Surrogate-model predictions

ML-HSE06 gives P migration by the interstitial mechanism in SiC in P63mc (4H, charge 0) a kinetic barrier to long-range diffusion of 1.57 eV.